Properties predicted by machine learning for real and hypothetical materials:

| compound | functional | remark | conduction-band offset ΔEc (Y0.6La0.4O1.5 relative to Ge) [eV] |
|---|---|---|---|
| amorphous Y0.6La0.4O1.5 on Ge | ML-r2SCAN with hybrid band edges | a learned potential made the glass; this method failed a lab check | 2.62 |